The (010) surface of NdAlSi2O7 (P21/c) was studied in ML-r²SCAN, where its surface energy equals 1.33 J m⁻².
Within ML-r²SCAN, a (01-11) slab of trigonal In5Si2 (P3m1, trigonal) is found to have an E_ads(H) from r2SCAN of 0.01 eV.
Within ML-r²SCAN, tetragonal Pd5MgTe (P4/m, tetragonal) is found to have a Drude plasma energy ħΩ_p of 3.19 eV.
A neutral Pt vacancy (VPt) in trigonal PdRuPt8 (P-3m1, trigonal) (platinum-rich environment) was studied in ML-r²SCAN, where its formation enthalpy equals 0.76 eV.
orthorhombic Sr2LaCo6 (Amm2, orthorhombic) was studied in ML-r²SCAN, where its E_f equals 0.17 eV/atom.
Within ML-r2SCAN+rVV10 and HSE06, Cu(AsF6)2 (P-1) is found to have an ε_inf of 2.13.
amorphous Zn64Rh36 oxide was studied in ML-r2SCAN+rVV10 (remark: a learned potential made the glass), where its Young's modulus equals 91 GPa.
A (023) slab of orthorhombic ScPdAl2 (Cmcm, orthorhombic) was studied in ML-r²SCAN, where its vacuum work function equals 3.99 eV.
Sb replacing S (SbS) in orthorhombic BaLaAuSeS2 (Cmcm, orthorhombic) (in the growth regime where the defect forms most readily) was studied in ML-r2SCAN+rVV10 with HSE06 band edges (remark: further charges may be stable), where its ΔH_f (E_F = E_VBM + E_g/2) equals 2.46 eV.
The (010) surface of MnCoSi4Pd7C7 (C2) was studied in ML-r²SCAN, where its surface energy equals 1.36 J m⁻².
orthorhombic Cs2MnMo2P5O20 (Pca21, orthorhombic) was studied in ML-HSE06, where its ε_inf equals 2.94.
Within ML-PBEsol, a (111) slab of monoclinic RuIr3Ge4 (Pm, monoclinic) is found to have a surface energy of 1.84 J m⁻².